| formula | symmetry | method | shear modulus G [GPa] |
|---|---|---|---|
| Eu₂HfMgPtS₄ | Fdd2 | ML-DFT-r2SCAN | 36 |
| SrZnNi2GeO5 | Pmmm | ML-r2SCAN+U | 43 |
| Sr2Rh2Tl | C2/c | ML-DFT-r2SCAN | 25 |
| TmW₃Ni₂ | P6/mmm | ML-DFT-r2SCAN | 88 |
| HfZr₂C₃ | P3̄m1 | ML-DFT-r2SCAN | 180 |
| LiEu₃O₅ | Cmcm | ML-r2SCAN+U | 56 |
| Ir₂Zn₃Sn₅ | P2₁ | ML-DFT-r2SCAN | 48 |
| TiSbH | P4/nmm | ML-DFT-r2SCAN | 42 |
| C₄H₄BrN₂O₃Rb | P2₁/c | ML-r2SCAN+rVV10 | 8 |
| LaAgZn | Imm2 | ML-DFT-r2SCAN | 17 |
| AlGaSiAg₄O₇ | C2/c | ML-DFT-r2SCAN | 41 |
| Hf₃Se₄ | C2/m | ML-DFT-r2SCAN | 45 |